Output of a DFT surrogate for materials that may not exist (not simulated directly):

compound  space group  method  result
tetragonal Hf$_{4}$RuMg  P4/mcc  ML-r2SCAN  plasma frequency 2.38 eV
orthorhombic Ca$_{12}$GeAsAu$_{10}$  Immm  ML-r2SCAN  plasma energy in r2SCAN 3.41 eV
orthorhombic Ca$_{4}$InSn$_{3}$  Pmm2  ML-r2SCAN  plasma frequency 2.50 eV
orthorhombic Zr$_{2}$Pt$_{3}$Ca$_{5}$  Cmc2$_{1}$  ML-r2SCAN  plasma frequency 1.84 eV
monoclinic Sc$_{6}$SeS$_{3}$  P2$_{1}$/m  ML-r2SCAN  plasma frequency 1.74 eV
monoclinic MnCo$_{4}$Te$_{8}$  C2/m  ML-r2SCAN+rVV10  plasma frequency 2.31 eV
hexagonal CaMg$_{6}$CdPt$_{13}$  P6$_{3}$mc  ML-r2SCAN  plasma frequency 3.31 eV
tetragonal CeIn$_{2}$  I4/mmm  ML-r2SCAN  plasma frequency 3.47 eV
orthorhombic Ti$_{4}$SbC$_{2}$  Cmcm  ML-r2SCAN  plasma frequency 2.85 eV
orthorhombic Ba$_{2}$Au$_{3}$  Immm  ML-r2SCAN+rVV10, from the Fermi surface  mean plasma frequency 3.82 eV
tetragonal Sc$_{2}$Mg$_{2}$In  I4/mmm  ML-r2SCAN  plasma frequency 3.50 eV
triclinic Ti$_{6}$TlNi$_{6}$Sn$_{5}$  P$\bar{1}$  ML-r2SCAN  plasma frequency 1.47 eV
orthorhombic NbMoNi  Amm2  ML-r2SCAN  plasma frequency 2.69 eV
monoclinic SrSc$_{3}$Cu  P2$_{1}$/m  ML-r2SCAN  plasma frequency 1.56 eV
tetragonal K$_{2}$Cu$_{4}$NiCoS$_{5}$  I$\bar{4}$m2  ML-r2SCAN  plasma frequency 1.43 eV
tetragonal Sc$_{2}$Al$_{22}$BiS$_{33}$  I$\bar{4}$m2  ML-r2SCAN+rVV10  plasma frequency 1.09 eV